# Approximate values from a learned model

[ML-DFT (r2SCAN)] Hf0.48Zr0.32Sc0.2O1.9 glass (remark: a learned potential made the glass): static dielectric constant = 21.2
[ML-r2SCAN+rVV10, from the Fermi surface] Ag6CaHf4La4Mg [Im-3m]: ⟨ωp⟩ = 2.87 eV
[ML-r2SCAN+rVV10] Ta2Ni(110)/cubic CdSe(110) (remark: this method failed a lab check): interface separation energy = 2.46 J m⁻²
[ML-hybrid DFT (HSE06)] As4Cs2In2K2Mg [Pbcm]: estimated electronic band gap = 1.44 eV
[ML-r2SCAN with HSE06 band edges] BeCuGaSe3 [Cm], Mg_Cu (remark: further charges may be stable): (+1/0) thermodynamic transition level above the valence band edge = 1.72 eV
[ML-HSEsol] Cl40Cr7Cs16In [Cm]: E_f = -1.85 eV atom⁻¹
[ML-hybrid DFT (HSE06)] amorphous Si46Ta34La20 oxide (remark: a learned potential made the glass): estimated gap with tail states = 5.22 eV
[ML-r2SCAN with HSE06 band edges] GaN(10-10) with a RuGa overlayer (remark: this method failed a lab check): n-type SBH = 1.25 eV
[an ML model of a dielectric-dependent hybrid + spin-orbit coupling] β-Al1.25In0.25Ga0.5O3/β-(Al0.75Ga0.25)2O3 interface on a (−201) β-AlGaO3 substrate (remark: this method failed a lab check): conduction band step from β-Al1.25In0.25Ga0.5O3 to β-Al1.5Ga0.5O3 = 0.51 eV
[ML-r2SCAN with HSE06's shift] Al0.6Pb0.26Ga0.14O1.37 glass (remark: a learned potential made the glass; this method failed a lab check): estimated Tauc band gap = 3.82 eV
[ML-DFT (r2SCAN)] β-Ga2O3(001) with a CaAg overlayer: interface energy per unit area = -3.11 J m⁻²
[ML-r2SCAN+rVV10] single-layer WSe2 supported on TiC(100): unrelaxed work of separation W_sep = 0.43 J m⁻²
[ML-DFT (r2SCAN)] MgN2Sc [R-3m]: bulk modulus K = 170 GPa
[ML-r2SCAN+rVV10 with HSE06 band edges] SiC(110) (F-43m) on a SrTiO3(100) substrate: valence band step from SrTiO3 to SiC = 1.97 eV
[ML-DFT (r2SCAN)] Ti2Ta2Au [Pbcn], (001) surface: E_vac − EF = 4.20 eV
[ML-r2SCAN, quasi-harmonic to first order] Ga3O6Sc2Ti [P21/c]: average linear CTE at room temperature (r2SCAN) = 9.0 ppm/°C
[ML-hybrid DFT (HSE06)] (100) Ba2Bi2Sr surface [Cmc21], from the bulk band edges: valence band maximum below the vacuum level = 3.74 eV
[ML-r2SCAN+rVV10] BaF2(110)/BaAl2O4(0001) (remark: this method failed a lab check): interface separation energy = 1.35 J m⁻²
[ML-DFT (r2SCAN)] Ge3N20Sc4Si9 [R-3]: bulk modulus K = 192 GPa
[ML-r2SCAN+U] Ni3HfO5 [P21/m]: average linear thermal expansion coefficient at room temperature = 8.3 ppm/°C
[ML-DFT (r2SCAN)] Si0.73P0.18Ge0.09O2.09 glass (remark: a learned potential made the glass): static dielectric constant = 4.13
[ML-DFT (r2SCAN)] MgCo2CuAg2P2O11 [P21/m]: average electron effective mass = 14.4 m_0
[ML-r2SCAN, quasi-harmonic to first order] GdPdTl [P-62m]: average linear CTE at room temperature (r2SCAN) = 14.8 ppm/°C
[an ML model of a learned potential] amorphous Ge48Ti36Ta16 oxide: density (d) = 4.21 g/cc